Properties predicted by machine learning for real and hypothetical materials (not first-principles results)

YSc3Pd2 (Pmc21, orthorhombic) by ML-r2SCAN => visible light transmittance of a 10 nm film 33.8 %
Ti3Co2Pt (P4/mmm, tetragonal) by ML-r2SCAN => unscreened Drude plasma frequency ħω_p 3.78 eV
P-6m2 LiPd(0001) on Pbcm TlF(001) by ML-r2SCAN+rVV10 => shortest film–substrate distance 2.09 angstrom
Rh3Cu2Ta4 (I4/mmm, tetragonal) by ML-revTPSS => crystallographic density Dx 14.4 g/cm3
Sr8CaBeBi2Sb6 (I4/mmm, tetragonal) by ML-r2SCAN+rVV10 => cohesive energy Ec 3.44 eV atom⁻¹
Hf8Co6SiAg8Ge (I-42m) by ML-r2SCAN => cohesive energy Ec 4.82 eV atom⁻¹
CsKP2 (P212121) by ML-HSE06 => high-frequency polarizability α∞ 17.5 Å³ per formula unit
CaYPd (C2/m) by ML-r2SCAN => bulk modulus of elasticity 39 GPa
Al10TcIr2Pd3 (R3m) by ML-r2SCAN => atomic volume 15.4 Å³ per atom
Ar2K3Sn3P3Se4S12 (P-1, triclinic) by ML-r2SCAN + SOC => r²SCAN bandgap including SOC 2.03 eV
PbFeCrCl6 (P312, trigonal) by ML-r2SCAN+U+rVV10 => ab-plane effective electron mass 3.7 m_0
ThNi2Si2 (P-1, triclinic) by ML-r2SCAN => reflectance at a wavelength of 633 nm 48.0 %
RbSnTe3 (P-1, triclinic), for T = 300 K by ML-r2SCAN => constant-volume volumetric heat capacity ρc_v 1.01 MJ/(m³ K)
Ca2CuMnO4 (I-42m, tetragonal) by ML-r2SCAN+U => predicted Eg^dir 0.87 eV
MgGa2SnAs4 (I-42m, tetragonal), Ga_Mg, in the growth regime where the defect forms most readily by ML-r2SCAN with HSE06 band edges (remark: further charges may be stable) => E_f(q = +1, EF = E_VBM) -0.67 eV
Ca2Mg5Zn2O9 (C2/m, monoclinic), for T = 300 K by ML-r2SCAN => heat-carrier mean free path (median) 22.4 nm